Machine-learning estimates for materials that may not exist:

When Ru(0001) on Ni2B(101) (CuAl2 structure) is calculated with ML-r²SCAN+rVV10 (remark: this method failed a lab check), the interface separation energy is 4.82 J/m².

We ran ML-r²SCAN+rVV10 on TiAl(101) on HfO2(001) (tetragonal zirconia structure) (remark: this method failed a lab check) and found that its interface separation energy is 1.88 J/m².

We ran ML-r²SCAN+rVV10 on Al(111) on Al-ended V2AlC(0001) (211 MAX structure) (remark: this method failed a lab check) and found that its interface separation energy is 2.24 J/m².

We ran ML-r²SCAN+rVV10 on the LaGaO3 (010) (orthorhombic perovskite structure)/Cd (0001) interface (remark: this method failed a lab check) and found that its interface separation energy is 1.59 J/m².

We ran ML-r²SCAN+rVV10 on Cu(111) on LaOBr(001) (matlockite structure) (remark: this method failed a lab check) and found that its interface separation energy is 0.39 J/m².

When the Sr-terminated SrZrO3 (101) (orthorhombic perovskite structure)/Pb (001) interface is calculated with ML-r²SCAN+rVV10 (remark: this method failed a lab check), the interface separation energy is 0.53 J/m².

When Pd(111) on TiAl-ended Ti3AlN(111) (antiperovskite structure) is calculated with ML-r²SCAN+rVV10 (remark: this method failed a lab check), the interface separation energy is 5.52 J/m².

When the Nb-terminated NbB2 (0001) (aluminium diboride structure)/Nb (110) interface is calculated with ML-r²SCAN+rVV10 (remark: this method failed a lab check), the interface separation energy is 5.19 J/m².

When Al3Sc(111) on Li3PO4(010) (lithiophosphate structure) is calculated with ML-r²SCAN+rVV10 (remark: this method failed a lab check), the interface separation energy is 0.52 J/m².

We ran ML-r²SCAN+rVV10 on the HfSi (111) (FeB structure)/Pt (001) interface (remark: this method failed a lab check) and found that its interface separation energy is 5.07 J/m².

We ran ML-r²SCAN+rVV10 on the LaPO4 (001) (monazite structure)/Ag (001) interface (remark: this method failed a lab check) and found that its interface separation energy is 0.60 J/m².

We ran ML-r²SCAN+rVV10 on the MoB2 (01−12) (rhombohedral MoB2 structure)/Zr (0001) interface (remark: this method failed a lab check) and found that its interface separation energy is 4.62 J/m².

When the Al2O3 (01−12) (corundum structure)/CuZn (110) interface is calculated with ML-r²SCAN+rVV10 (remark: this method failed a lab check), the interface separation energy is 1.00 J/m².

When Pb(111) on ZnAl2O4(001) (spinel structure) is calculated with ML-r²SCAN+rVV10 (remark: this method failed a lab check), the interface separation energy is 0.44 J/m².

We ran ML-r²SCAN+rVV10 on Pd(111) on GeO2(110) (rutile structure) (remark: this method failed a lab check) and found that its interface separation energy is 1.22 J/m².

When the Al-terminated Ti3AlC2 (0001) (312 MAX structure)/CuZn (110) interface is calculated with ML-r²SCAN+rVV10 (remark: this method failed a lab check), the interface separation energy is 2.76 J/m².

When the TaN (11−20) (ε-TaN structure)/Pt3Sn (111) interface is calculated with ML-r²SCAN+rVV10 (remark: this method failed a lab check), the interface separation energy is 1.94 J/m².

We ran ML-r²SCAN+rVV10 on Au(001) on ZrN(110) (rock salt structure) (remark: this method failed a lab check) and found that its interface separation energy is 2.75 J/m².

We ran ML-r²SCAN+rVV10 on the NaCl (001) (rock salt structure)/Os (0001) interface (remark: this method failed a lab check) and found that its interface separation energy is 0.45 J/m².

When the TaN (110) (rock salt structure)/NiAl (110) interface is calculated with ML-r²SCAN+rVV10 (remark: this method failed a lab check), the interface separation energy is 3.32 J/m².

When the RhSi (001) (FeSi structure)/Pd (111) interface is calculated with ML-r²SCAN+rVV10 (remark: this method failed a lab check), the interface separation energy is 3.78 J/m².

We ran ML-r²SCAN+rVV10 on the AlF3 (11−20) (rhombohedral trifluoride structure)/Cu (001) interface (remark: this method failed a lab check) and found that its interface separation energy is 0.31 J/m².

When the Pt2Si (101) (ThH2 structure)/Tl (0001) interface is calculated with ML-r²SCAN+rVV10 (remark: this method failed a lab check), the interface separation energy is 1.70 J/m².

When the Al2O3 (01−12) (corundum structure)/Ce (001) interface is calculated with ML-r²SCAN+rVV10 (remark: this method failed a lab check), the interface separation energy is 1.77 J/m².